Neural-network predictions for known or invented materials (not calculations):

formula, symmetry, case, functional, remark, formation energy with Fermi level in mid gap [eV]
Ti₂NiPdGe₂, "Pm, No. 6", "Ge vacancy, in the growth environment that most promotes this defect", ML-r2SCAN with HSE06 band edges, further charges may be stable, 3.4
Sr3Y2S6, C2/c, "Y on S's site, in the growth that favours it most", ML-r2SCAN with HSE06 band edges, further charges may be stable, 1.6